Estimated by a model fitted to DFT

Pnnm PtGe2(110) on Fm-3m Rb2O(110)
functional: ML-estimated r2SCAN+rVV10
remark: this method failed a lab check: work of separation
interface separation energy: 1.04 J m⁻²

Pnma MoO3(100) on Pmmm KAuO2(010)
functional: ML-estimated r2SCAN+rVV10
interface separation energy: 0.35 J m⁻²

Sr₂Ta₂O₇ (010)/LiF (100) junction
functional: ML-estimated r2SCAN+rVV10
interface separation energy: 0.37 J m⁻²

Pm-3m ErMg(110) on Fd-3m YRh2(110)
functional: ML-estimated r2SCAN+rVV10
interface separation energy: 3.46 J m⁻²

I-43d Cu15Si4(110) on Pm-3m Ca3SnO(110)
functional: ML-estimated r2SCAN+rVV10
remark: this method failed a lab check: work of separation
interface separation energy: 1.89 J m⁻²

Fm-3m Pt(111) on Cmc21 Sr2Nb2O7(010)
functional: ML-estimated r2SCAN+rVV10
remark: this method failed a lab check: work of separation
interface separation energy: 0.77 J m⁻²

Fd-3m ZrW2(110) on Pna21 ZnSiN2(010)
functional: ML-estimated r2SCAN+rVV10
remark: this method failed a lab check: work of separation
interface separation energy: 3.14 J m⁻²

Pm-3m NiAl(110) on Cmce Ga(001)
functional: ML-estimated r2SCAN+rVV10
interface separation energy: 2.01 J m⁻²

ScSi (001)/MnPd (110) junction
functional: ML-estimated r2SCAN+rVV10
interface separation energy: 2.85 J m⁻²

NiB (111)/Cu₃Al (001) junction
functional: ML-estimated r2SCAN+rVV10
interface separation energy: 2.78 J m⁻²

PtCoO₂ (11-20)/RbHoSe₂ (10-14) junction
functional: ML-estimated r2SCAN+rVV10
remark: this method failed a lab check: work of separation
interface separation energy: 1.19 J m⁻²

Pt₂B (10-10)/Ni₂Si (001) junction
functional: ML-estimated r2SCAN+rVV10
interface separation energy: 3.46 J m⁻²

Fm-3m HfO2(110) on F-43m ZnSe(110)
functional: ML-estimated r2SCAN+rVV10
interface separation energy: 0.76 J m⁻²

Pnma Pt2Ge3(100) on C2/m MnPS3(001)
functional: ML-estimated r2SCAN+rVV10
remark: this method failed a lab check: work of separation
interface separation energy: 0.85 J m⁻²

La₂O₂S (0001)/hexagonal MoTe₂ (0001) junction
functional: ML-estimated r2SCAN+rVV10
interface separation energy: 0.37 J m⁻²

Pm-3m HfIr3(100) on P-421c Pd4Se(001)
functional: ML-estimated r2SCAN+rVV10
interface separation energy: 4.7 J m⁻²

SrGa₄ (101)/BaZnF₄ (010) junction
functional: ML-estimated r2SCAN+rVV10
remark: this method failed a lab check: work of separation
interface separation energy: 0.88 J m⁻²

Mo (111)/RbYS₂ (10-11) junction
functional: ML-estimated r2SCAN+rVV10
remark: this method failed a lab check: work of separation
interface separation energy: 1.1 J m⁻²

LaRh (010)/TiAlN₂ (110) [rock salt (100)] junction
functional: ML-estimated r2SCAN+rVV10
interface separation energy: 1.82 J m⁻²

Pnma Ni3B(001) on Fm-3m Ar(100)
functional: ML-estimated r2SCAN+rVV10
remark: this method failed a lab check: work of separation
interface separation energy: 0.2 J m⁻²

BaZnO₂ (0001)/PbF₂ (110) junction
functional: ML-estimated r2SCAN+rVV10
interface separation energy: 0.83 J m⁻²

Nb₂O₅ (111)/SnO₂ (110) junction
functional: ML-estimated r2SCAN+rVV10
interface separation energy: 0.95 J m⁻²

Ir (110)/BaMgF₄ (010) junction
functional: ML-estimated r2SCAN+rVV10
remark: this method failed a lab check: work of separation
interface separation energy: 0.58 J m⁻²

RbI (100)/WO₃ (001) junction
functional: ML-estimated r2SCAN+rVV10
interface separation energy: 0.24 J m⁻²

HfGeO₄ (112)–Li (110) interface
functional: ML-estimated r2SCAN+rVV10
remark: this method failed a lab check: a work of adhesion's change between two substrates
work of interfacial separation per unit area: 2.69 J m⁻²

HfSe₂ (0001)/B (10-11) junction
functional: ML-estimated r2SCAN+rVV10
interface separation energy: 1.1 J m⁻²

rock-salt NbN (100)/Ba₂OTe (001) junction
functional: ML-estimated r2SCAN+rVV10
remark: this method failed a lab check: work of separation
interface separation energy: 0.67 J m⁻²

Sn-terminated Zr₂SnC (0001)–Ta (110) interface
functional: ML-estimated r2SCAN+rVV10
remark: this method has passed no lab check, and failed one on pairs that react
work of interfacial separation per unit area: 3.67 J m⁻²

OsB₂ (210)–Au (001) interface
functional: ML-estimated r2SCAN+rVV10
remark: this method has passed no lab check, and failed one on pairs that react
work of interfacial separation per unit area: 2.52 J m⁻²

LuMg (100)/IrAs₃ (100) junction
functional: ML-estimated r2SCAN+rVV10
remark: this method failed a lab check: work of separation
interface separation energy: 3.79 J m⁻²

WSi₂ (110)/TiAl₃ (101) junction
functional: ML-estimated r2SCAN+rVV10
interface separation energy: 3.7 J m⁻²

Im-3m V(100) on Fm-3m Pt(110)
functional: ML-estimated r2SCAN+rVV10
interface separation energy: 6.07 J m⁻²